Surrogate-model predictions for real and hypothetical materials (not first-principles results).

At the ML-r2SCAN level, a-Co₄₇Fe₂₉B₂₄ (remark: a learned potential made the glass) shows a ρ of 7.87 g/cc. At the ML-r2SCAN+rVV10 level, amorphous Zr68Hf32 oxynitride with 31% N (remark: a learned potential made the glass) shows a ρ of 6.97 g/cc. According to ML-r2SCAN+rVV10, melt-quenched amorphous Si₀.₆₁B₀.₂₉Nb₀.₁O₁.₀₃₃N₀.₅₈₁ (remark: a learned potential made the glass) has a ρ of 2.74 g/cc. At the ML-r2SCAN+rVV10 level, melt-quenched amorphous 83SnO₂-6.4In₂O₃-10.6WO₃ (mol%) (remark: a learned potential made the glass) shows a ρ of 6.64 g/cc. At the ML-r2SCAN+rVV10 level, melt-quenched amorphous Ge₂₅Sb₇₅ (remark: a learned potential made the glass) shows a ρ of 5.91 g/cc. At the ML-r2SCAN+rVV10 level, melt-quenched amorphous Al₀.₄₇B₀.₃₄Si₀.₁₉O₁.₁₂₁N₀.₃₁₆ (remark: a learned potential made the glass) shows a ρ of 2.63 g/cc. According to ML-r2SCAN+rVV10, melt-quenched amorphous Si₀.₉₃La₀.₀₇O₀.₅₇N₀.₉₃ (remark: a learned potential made the glass) has a ρ of 3.17 g/cc. According to ML-r2SCAN+rVV10, melt-quenched amorphous Y₀.₅₁Bi₀.₄₉O₀.₆N₀.₆ (remark: a learned potential made the glass) has a ρ of 6.71 g/cc. At the ML-r2SCAN level, a-Nb₇₃B₁₃Si₁₄ (remark: a learned potential made the glass) shows a ρ of 7.46 g/cc. According to ML-r2SCAN+rVV10, amorphous P40S60 (remark: a learned potential made the glass) has a ρ of 2.35 g/cc. At the ML-r2SCAN+rVV10 level, melt-quenched amorphous 71SiO₂-29Ta₂O₅ (mol%) (remark: a learned potential made the glass) shows a ρ of 4.64 g/cc. At the ML-r2SCAN+rVV10 level, amorphous Y48Cu27La25 oxide (remark: a learned potential made the glass) shows a ρ of 5.61 g/cc.